Output of a DFT surrogate for possibly hypothetical materials (not simulated directly)

Formula  Space group  Method  Result
silver zinc oxide AgZn5O4  C2/m, no. 12  ML-r²SCAN  interband ε2 (1 eV) 3.76
SnPoTe2Pb2S3  P1, no. 1  ML-r2SCAN+SOC  valence spin splitting 76.20 meV